These calculated values have been blurred a little, so none is exact.

Turning to indium interstitial migration in BeO (#186, wurtzite, q = +1), the approximate r²SCAN barrier to long-range migration in three dimensions amounts to 2.2 eV.
Modelling beryllium interstitial migration in SrTiO3 (#140, tetragonal, q = +2) with approximate HSE06, one finds that the barrier to long-range migration in three dimensions is 0.74 eV.
Property: Ec(Zn0.9375Cd0.0625Se) - Ec(Hg0.125Zn0.875S0.6875Te0.3125); system: Hg0.125Zn0.875S0.6875Te0.3125/ZnxCd1−xSe (x = 0.9375) on GaAs(110); approximate HSE06 with spin–orbit coupling value: 0.0 eV.
Using approximate r²SCAN, we find that the three-dimensional diffusion barrier (upper limit) for aluminum interstitial migration in ZrO2 (#137, tetragonal, q = +3) (remark: 1 of the search's elastic bands or relaxations gave no result, which could hide a lower path; The r2SCAN search in 96 sites also met a path whose top is at only about 2.1 eV) is about 3.46 eV.
What does approximate r2SCAN+rVV10 give for the work of interfacial separation of a film of C2/m Ta2Te3(20-1) on P-31m SrSb2O6(10-12) (remark: this method failed a lab check: work of separation)? 0.41 J/m².
